Output of a DFT surrogate for known or invented materials (not first-principles results):

compound  space group  method  result
monoclinic Li2TeO4·H2O  P21  ML-r2SCAN  electronic permittivity 2.7
tetragonal Bi2ErO4I  I41/acd  ML-r2SCAN  electronic permittivity 6.0
CsDy5S8  C2/m  ML-HSE06  electronic permittivity 4.9
tetragonal Pt3La2O9  I-4m2  ML-HSE06  electronic permittivity 5.8
orthorhombic NbSbO4  Pnna  ML-HSE06  electronic permittivity 5.2
rhombohedral RaLi4P2  R-3m  ML-HSE06  electronic permittivity 6.9
rhombohedral MoMg3O6  R-3  ML-r²SCAN and HSE06  electronic permittivity 4.0
orthorhombic Al4CdP4Se  Pmm2  ML-r2SCAN  electronic permittivity by r2SCAN 7.2
orthorhombic Y2SrTe2S2  Pnma  ML-r2SCAN  electronic permittivity by r2SCAN 6.6
cubic SnZn6O8  Fm-3m  ML-HSE06  electronic permittivity 4.0
Bi15Sc16GaO48  R3  ML-HSE06  electronic permittivity 5.0
Li9Sc2FeCo6O18  P-1  ML-r²SCAN+U  electronic permittivity 5.1
Sr3CdPtO6  R-3c  ML-HSE06  electronic permittivity 4.1
tetragonal MgCs2GeO2Se2  P-421m  ML-r2SCAN  electronic permittivity by r2SCAN 3.5
monoclinic SnCr2GeO8  C2/m  ML-HSE06  electronic permittivity 6.0
monoclinic Ag2Se2O7  C2/m  ML-HSE06, on the structure from r²SCAN  electronic permittivity in HSE06 3.4
Ag6Ge4Si4BP13  I-4  ML-r2SCAN  electronic permittivity by r2SCAN 13
monoclinic Pb12VMn9Zr7O46  P2/m  ML-r²SCAN+U and HSE06  electronic permittivity 5.8
DyMg3Sc5O12  P-1  ML-r2SCAN  electronic permittivity 3.9
BiBO3  Pmma  ML-r2SCAN  electronic permittivity 4.5
trigonal LaSbGeO6  P-31c  ML-HSE06  electronic permittivity 3.5
cubic BeO  Pa-3  ML-r2SCAN  electronic permittivity by r2SCAN 3.0
Rb3TbSnS5  Pnn2  ML-r2SCAN  electronic permittivity by r2SCAN 4.1
tetragonal OsRb2Br6  I4/mmm  ML-HSE06  electronic permittivity 3.8
triclinic Ga5In3Ta2Li4As2O24  P-1  ML-HSE06  electronic permittivity 3.8
tetragonal Ni2Gd2O5  P4/mmm  ML-HSE06, on the structure from r²SCAN+U  electronic permittivity 5.2
triclinic Hg2KCs3Te2  P1  ML-r²SCAN and r²SCAN+rVV10  electronic permittivity 5.1
orthorhombic SrB4O7  Pnma  ML-HSE06  electronic permittivity 3.0
cubic Mn4Be3Si3S12Se  P-43n  ML-HSE06  electronic permittivity 4.8
monoclinic Cu3Mg3RbTeS4  P21  ML-r2SCAN  electronic permittivity 5.3
orthorhombic TaBiO4  Pnna  ML-r2SCAN  electronic permittivity by r2SCAN 5.3